Rough figures, taken from calculations and perturbed at random

approximate HSE06 gives a P dopant on a Te site next to a Cd vacancy defect (P_{Te}–Vac_{Cd}) in zinc-blende CdTe (remark: P_Te–v_Cd(+3) can rearrange into a lower defect; P_Te–v_Cd can rearrange into a lower defect; the host may rearrange around P_Te(+1)) a complex binding energy ((P_{Te}-Vac_{Cd})^+3 formed from P_{Te}^+1 + Vac_{Cd}^0 + 2 h⁺, energy released on pairing) of 2.23 eV.

approximate HSE06 predicts that a Si dopant on a Sc site next to a Zr dopant on a Sc site (Si_{Sc}–Zr_{Sc}) in C-type Sc2O3 has a complex binding energy ((Si_{Sc}-Zr_{Sc})^-2 formed from Si_{Sc}^-1 + Zr_{Sc}^-1, energy released on pairing) of 0.63 eV.